crystal  symmetry  functional  result
KAg2SbSe4  P3221  ML-DFT (r2SCAN)  electronic permittivity by r2SCAN 7.82
LiCuAlSiS4  Pc  ML-DFT (r2SCAN)  electronic permittivity by r2SCAN 5.20
Ba6BF12  Pmma  ML-hybrid DFT (HSE06)  electronic permittivity 2.52
La4Mg3Bi2Pd3O18  P63mc  ML-hybrid DFT (HSE06)  electronic permittivity 5.22
C10H12BrNO3S  P21  ML-r2SCAN and r2SCAN+rVV10  electronic permittivity 2.77
Ag2TaNbO6  R3  ML-hybrid DFT (HSE06)  electronic permittivity 5.20
Cu2Ga2Te3S  C2  ML-hybrid DFT (HSE06)  electronic permittivity 9.0
Li2GeO3  Cmc21  ML-DFT (r2SCAN)  electronic permittivity by r2SCAN 2.87
Mg2ZnSe2S  P21  ML-DFT (r2SCAN)  electronic permittivity by r2SCAN 4.58
CoSnMo3Se3O9  P-1  ML-hybrid DFT (HSE06)  electronic permittivity 6.18
Cs3RbAu4  Im-3m  ML-DFT (r2SCAN)  electronic permittivity 5.87
Ca3Sc2Te6  R-3  ML-DFT (r2SCAN)  electronic permittivity by r2SCAN 7.71
Sr3Li6CaMg2F18  R3m  ML-DFT (r2SCAN)  electronic permittivity 2.06
SrYGaO4  I4mm  ML-DFT (r2SCAN)  electronic permittivity 3.98
Mo2(PO4)Br  P21/c  ML-hybrid DFT (HSE06)  electronic permittivity 4.04
In2P3N7  Cmc21  ML-DFT (r2SCAN)  electronic permittivity by r2SCAN 5.47
CaMg2TiSeO7  P-1  ML-DFT (r2SCAN)  electronic permittivity 3.63
MgIn2O4  Imma  ML-PBEsol+U  electronic permittivity 4.23
Zn(AsF6)2  P-1  ML-r2SCAN and r2SCAN+rVV10  electronic permittivity 2.17
ZnAlReO3N  P-4m2  ML-hybrid DFT (HSE06)  electronic permittivity 4.88
CaLaGa3O7  P21  ML-r2SCAN and PBEsol+U  electronic permittivity 3.65
CaSn2S5  Pccn  ML-hybrid DFT (HSE06)  electronic permittivity 5.94
PbNbF7  P21/m  ML-hybrid DFT (HSE06)  electronic permittivity 2.84
Li3InV2O8  C2/m  ML-DFT (r2SCAN)  electronic permittivity 3.71
Cs2LiInCl6  R-3m  ML-hybrid DFT (HSE06)  electronic permittivity 2.85
Ba6OsO8  Fm-3m  ML-r2SCAN+U and HSE06  electronic permittivity 3.85
CaRhTaO6  P42nm  ML-hybrid DFT (HSE06)  electronic permittivity 7.35
MgInF3  P-1  ML-r2SCAN+U+rVV10 and HSE06  electronic permittivity 3.70
schafarzikite-type MgSb2O4  -  ML-DFT (r2SCAN)  electronic permittivity by r2SCAN 4.21
NaCa4Sb3Au2  Fmmm  ML-DFT (r2SCAN)  electronic permittivity 13.6
SrAl12Si4O27  P-3  ML-hybrid DFT (HSE06)  electronic permittivity 2.99
ZrSi7O16  Immm  ML-DFT (r2SCAN)  electronic permittivity by r2SCAN 3.54